Estimated by a model fitted to DFT

| Crystal | Method | Remark | W_sep [J/m^2] |
|---|---|---|---|
| P4/mbm V3B2(100) on R-3m RbDyS2(0001) | surrogate r2SCAN+rVV10 | this method failed a lab check: work of separation | 0.47 |
| In(101) on PbF2(110) (fluorite structure) | surrogate r2SCAN+rVV10 | this method failed a lab check: a work of adhesion's change between two substrates | 0.38 |
| Rh(001) on TaB(111) (CrB structure) | surrogate r2SCAN+rVV10 | this method has passed no lab check, and failed one on pairs that react | 5.81 |
| P-6m2 molybdenum monocarbide (10-10) on Cmcm YGe3(010) | surrogate r2SCAN+rVV10 | - | 3.85 |
| P63/mmc titanium monoselenide (10-10) on Fm-3m thulium nitride (100) | surrogate r2SCAN+rVV10 | this method failed a lab check: work of separation | 0.77 |
| Aem2 Ta3S2(010) on Pnma dinickel silicide (001) | surrogate r2SCAN+rVV10 | - | 1.12 |
| Im-3m tantalum(110) on R-3m NaScO2(10-14) | surrogate r2SCAN+rVV10 | this method failed a lab check: work of separation | 0.99 |
| calcium(111)/yttrium tantalate (−111) (M′-fergusonite structure) | surrogate r2SCAN+rVV10 | this method failed a lab check: a work of adhesion's change between two substrates | 1.11 |